formula & space group & case & theory & remark & result \\
\hline
Al4 Sn1 Zn3 & R$\bar{3}$m & - & ML-r²SCAN & - & mass density 5.05 g cm⁻³ \\
Ca4 P4 Si1 & P4$_{2}$/nmc & vacant silicon site (Va$_\text{Si}$) & ML-HSE06 & further charges may be stable & (+1/0) donor level below the conduction band 0.17 eV \\
Ga1 Pt5 Sc4 & P4/mmm & - & ML-r²SCAN & - & elastic stiffness constant C$_{13}$ 132 GPa \\
Ge1 Hf1 N1 Sr2 & P4/mmm & - & ML-r²SCAN & - & smallest principal Drude plasma energy ħω_p 2.33 eV \\